Estimates, from a fitted model

# ML-estimated atomic volume [Å³]; ML-estimated thermal conductivity [W/(m K)]; ML-estimated formation enthalpy [eV per atom]; ML-estimated highest optical mode frequency [cm⁻¹]
Mg2Pd11 is 15.08, 49.4, -0.27, 257
Na3Ga2S4 is 21.9, 1.85, -1.20, 387
Cu2MnN6Se5SnZr6 is 16.40, 2.26, -1.30, 589
Na2TiI6O18 is 14.77, 1.03, -0.86, 852
LiCaAsO4 is 12.62, 3.45, -2.45, 889
AsH2NOF10 is 12.27, 1.07, -1.52, 2185
Mg(Ta2Co3)2 is 13.78, 9.4, -0.21, 366
Y2Se2O is 21.3, 2.49, -2.81, 442
Ni2As2C6S9 is 22.2, 3.61, 0.11, 1263
HfPd4Cl6 is 21.5, 1.46, -1.09, 350
DyFeBi is 22.8, 2.59, -0.50, 195
CdSb2Rb2F14 is 16.49, 1.22, -2.62, 666
Na3Ca3LaAs4 is 26.2, 1.76, -1.07, 237
CsSr3Mg10Sb9 is 30.6, 2.12, -0.74, 259
BaNdScO4 is 15.17, 2.14, -3.66, 646
BaNbH2CO5 is 12.61, 1.34, -2.14, 2521